Machine-learning estimates, not calculations

C (Fd-3m), N on C's site next to Zn on C's site by ML-predicted HSE06 (remark: shallow levels aren't counted) -> transition level above valence band (+1/0) 0.74 eV
beta-Si3N4 (P63/m, no. 176), Na_Si–O_N by ML-estimated HSE06 -> binding energy (positive if they attract) (Na_Si(-2) + O_N(+1) → Na_Si–O_N(-1)) 2.93 eV
monoclinic ZrO2 (P21/c, no. 14), Cl_O–W_Zr by ML-HSE06 (remark: shallow levels aren't counted) -> transition level above valence band (+3/+2) 2.72 eV
alpha-Al2O3 (R-3c, no. 167), Si_Al–K_i by surrogate HSE06 (remark: shallow levels aren't counted) -> transition level above valence band (0/-2) 7.27 eV
hexagonal La2O3, vacancy-assisted diffusion of substitutional C on O sites, 2- charge state by surrogate r²SCAN -> migration barrier 2.09 eV
hexagonal BN, Al_B–O_N by ML-HSE06 -> binding energy (positive if they attract) (between neutral defects) 2.38 eV
monoclinic HfO2 (P21/c), B on Hf's site next to F on O's site by ML-HSE06 -> binding energy (positive if they attract) (B_Hf(-3) + F_O(+1) → B_Hf–F_O(-2)) 1.42 eV
Si-I, W_Si–Fe_i by estimated HSE06 -> binding energy (positive if they attract) (W_Si(+1) + Fe_i(+1) → W_Si–Fe_i(+2)) 0.24 eV
cubic Sc2O3, Nb_Sc–Y_Sc by ML-estimated HSE06 -> binding energy (positive if they attract) (Nb_Sc(-1) + Y_Sc(0) → Nb_Sc–Y_Sc(-1)) 0.22 eV
2H-MoS2 (P63/mmc, no. 194), F_S–Fe_Mo by ML-estimated HSE06 (remark: shallow levels aren't counted) -> transition level below conduction band (+1/0) 0.89 eV
zinc-blende Si0.5Ge0.5, Be_Si–Nb_Ge, ordered arrangement of the alloy atoms by ML-HSE06 -> binding energy (positive if they attract) (Be_Si(-2) + Nb_Ge(+1) → Be_Si–Nb_Ge(-1)) 1.04 eV
CaF2 (Fm-3m, no. 225), Cl_F–Y_Ca by estimated HSE06 (remark: shallow levels aren't counted) -> transition level above valence band (+2/+1) 1.26 eV
4H-SiC, vacancy-assisted diffusion of substitutional Co on C sites, 1+ charge state by estimated HSE06 -> migration barrier 4.1 eV
Si2N2O (Cmc21, no. 36), N_O–Sn_Si by ML-estimated HSE06 -> binding energy (positive if they attract) (N_O(-1) + Sn_Si(-2) → N_O–Sn_Si(-3)) -1.12 eV
wurtzite GaN, migration of the Sc interstitial, 3+ charge state by ML-r²SCAN -> migration barrier 1.6 eV
low quartz (SiO2), B_Si–P_O by estimated HSE06 -> binding energy (positive if they attract) (B_Si(+1) + P_O(+3) → B_Si–P_O(+4)) 5.32 eV
rutile SnO2 (P42/mnm), Zn on Sn's site next to interstitial F by ML-estimated HSE06 -> binding energy (positive if they attract) (Zn_Sn(+1) + F_i(+1) → Zn_Sn–F_i(+2)) 0.53 eV
anatase (TiO2), Ge_Ti–Na_Ti by ML-estimated HSE06 (remark: shallow levels aren't counted) -> transition level above valence band (-1/-3) 1.55 eV
wurtzite AlN, S_N–Sr_Al by estimated HSE06 -> binding energy (positive if they attract) (S_N(+1) + Sr_Al(-1) → S_N–Sr_Al(0)) 0.56 eV
rhombohedral LiTaO3, migration of the In interstitial, 3+ charge state by ML-estimated r²SCAN -> migration barrier 2.11 eV
rock-salt MgO, migration of the Te interstitial, neutral charge state by surrogate r²SCAN -> migration barrier 1.09 eV
diamond-cubic Ge, In_Ge–Cr_i by surrogate HSE06 -> binding energy (positive if they attract) (In_Ge(-1) + Cr_i(+2) → In_Ge–Cr_i(+1)) 0.82 eV
zinc-blende ZnTe, migration of the Hf interstitial, 1+ charge state by estimated r²SCAN -> migration barrier 1.62 eV
2H-WSe2 (P63/mmc), Ni on W's site next to interstitial W by ML-estimated HSE06 -> binding energy (positive if they attract) (Ni_W(-1) + W_i(+1) → Ni_W–W_i(0)) 1.82 eV